# A fitted model's guesses for known or invented materials (not first-principles results)

According to ML-r2SCAN+rVV10 with HSE06 band edges, MoSe2(0001) [P6_3/mmc] deposited on SrNb2O6(101) [P2_1/c] has a valence band offset ΔEv (positive if lower in the substrate) of 2.52 eV. According to ML-DFT (r2SCAN), amorphous Si69Nb19Zr12 oxide (remark: a learned potential made the glass) has a static dielectric constant of 6.49. At the ML-GW (G0W0 from r2SCAN) level, VAg2PO6 (P1) shows an estimated band gap Eg of 3.24 eV. At the ML-DFT (r2SCAN) level, Ti2RuIr(201) surface (P4/mmm) shows a vacuum work function of 3.97 eV. According to ML-hybrid DFT (HSE06), InSn3S6 (P2_1/m) has an estimated band gap Eg of 0.00 eV. At the ML-DFT (r2SCAN) level, ZnCdAs4O8 (P4_2/mbc) shows a valence-band hole effective mass of 2.93 mₑ. At the ML-r2SCAN+rVV10 level, amorphous Sn55Zn30Bi15 oxide (remark: a learned potential made the glass) shows a formation energy of -1.68 eV/atom. At the ML-r2SCAN with HSE06 band edges level, the interface between YPt3 and 3C-SiC(110) (remark: this method failed a lab check) shows an n-type Schottky barrier height of 0.62 eV. According to ML-DFT (r2SCAN), Na8NbAgSnO9 (C2/m) has a K0 of 79 GPa. According to ML-hybrid DFT (HSE06), InAgSn4As5 (Imm2) has an estimated band gap Eg of 0.00 eV. According to ML-r2SCAN+rVV10, amorphous Zr60B40 oxynitride with 30% N (remark: a learned potential made the glass) has a density of 4.53 g/cm³. At the ML-DFT (r2SCAN) level, K2Ge4O9 (Pca2_1) shows a heat of formation of -1.91 eV/atom. According to ML-r2SCAN with HSE06's shift, amorphous As53Se30S17 (at.%) (remark: a learned potential made the glass; this method failed a lab check) has an estimated Tauc bandgap Eg of 1.49 eV. At the ML-DFT (r2SCAN) level, Sr2CaRh4Bi3 (P-4m2) shows an elastic shear modulus of 23.9 GPa. At the ML-r2SCAN with hybrid band edges level, La0.9Sc0.1O1.5/InP (remark: a learned potential made the glass; this method failed a lab check) shows a conduction band offset ΔEc (positive if lower in the semiconductor) of 2.54 eV. At the ML-DFT (r2SCAN) level, Na2Nd2Nb2CoRuO12 (P-1) (at 300 K) shows an isotopically pure lattice thermal conductivity of 2.79 W m⁻¹ K⁻¹.